# Surrogate-model predictions for real and hypothetical materials (not first-principles results)

With ML-r²SCAN+rVV10, we obtain for cubic YAg(110) grown on monoclinic ScAl₃N₄(010) [wurtzite (11-20)] (remark: this method failed a lab check) a work of separation (WoS) of 1.8 J/m². Calculations on a-Zr₀.₈Mg₀.₂O₁.₈ on MoS₂ monolayer with ML-r²SCAN with hybrid band edges (remark: a learned potential made the glass; this method failed a lab check) yield a ΔE_c (barrier for electrons) of 2.3 eV. Calculations on orthorhombic Ca₃SiO(110)/tetragonal Ca₄Bi₂O(001) with ML-r²SCAN+rVV10 with HSE06 band edges yield a valence band discontinuity ΔE_v (positive if higher in Ca₃SiO) of 0.8 eV. Calculations on Ba₅V₃O₁₂F [P6₃/m] (300 K) with ML-DFT (r2SCAN) yield a lattice thermal conductivity without isotope scattering of 1.2 W/m·K. With ML-r²SCAN with hybrid band edges, after melting in r²SCAN, we obtain for a-Hf₀.₈Zr₀.₂O₂ on GaSb (remark: this method failed a lab check) a ΔE_c (barrier for electrons) of 2.2 eV. With ML-DFT (r2SCAN), we obtain for MgNbO₃ [R3̄] a hole mass of 4 m₀. Calculations on tetragonal Hf₃Te₂(001)/tetragonal InGaSb₂(100) [zincblende (110)] with ML-r²SCAN+rVV10 with HSE06 band edges (remark: this method failed a lab check) yield an n-SBH of 0.0 eV. Calculations on Ta₉CoCuAuSe₁₅(101̄1) surface [R3̄m] with ML-r²SCAN+rVV10 yield a specific surface energy of 0.8 J/m².